Estimates, from a fitted model

For each compound: ML-estimated Debye temperature [kelvin]; ML-estimated atomic volume [Å³ per atom]; ML-estimated total thermal conductivity [W/(m K)]; ML-estimated melting point [K]
MnS3 | 332 19.44 3.10 1000
CaCuLaO4 | 447 12.70 3.25 1800
LuFe4P2 | 362 13.15 8.4 1600
SmIr0.9Co0.1In | 216 21.6 10.1 1600
La3Rh4Zn4 | 223 19.50 15.9 1300
PrPt4Sn | 230 18.49 7.9 1800
CRu2SiY | 380 14.84 16.4 2000
MgBa(GeN2)2 | 485 13.95 6.4 1700
Ce4IrPd | 152 27.0 0.91 1000
Bi2PdSi | 151 23.8 14.6 790
cubic BaOs4Sn0.12Sb11.88 (Im-3, No. 204) | 263 24.1 2.11 1500
Rb2Y6Mg3Fe3Se16 | 220 25.6 1.16 1500
cubic CMg2 (Fm-3m, No. 225) | 802 13.46 20.4 1800
Fe3Ir7 | 378 13.58 29.8 2000
GaScZn | 411 17.50 27.2 1400
tetragonal Ag2EuGe2 (I4/mmm, No. 139) | 230 20.8 24.6 1300
Ga8MgMn4 | 345 15.36 9.5 1100
CNiY | 385 14.88 15.3 1900
Nb0.88Mo0.12 | 274 17.73 42.4 2500
C2LuRu | 424 12.10 17.0 2100
CuSc2 | 317 19.83 12.0 1200
hexagonal Ga4MnSe (P6_222, No. 180) | 271 18.44 11.1 820
Co2NiBi4O9 | 267 14.12 1.58 1300
FeLuSn | 259 19.84 4.59 1600